Estimates, from a fitted model

ML-estimated bulk modulus B [gigapascals]
Mg2Zr2Bi4Au2O15 is 102
Cd2Co6Te11 is 68
Mn4Fe2N is 145
Cu2Ge is 122
SeB1.9Sb0.1 is 71
Li2InH3 is 22.3
IF3 is 13.5
TmMg2TaN4 is 173
Mn3Ni is 100
Cu2SiO4 is 96
SeCo2 is 105
LiBa2HO3 [Immm] is 53
V0.3Cd1.7 is 66
ScAsO4 is 175
BaSn5O11 is 158
MnTl2TeGe2S8 is 26.9
NdAgGe is 84
SiSn2 is 59
CuCl2O6 is 18.8
AlMg3 is 43.6
Te5H8O is 11.4
trigonal LaTeI [P3m1] is 26.2
Mg0.2Mn0.8Cr2O4 is 198
NH4As4O6Cl is 25.0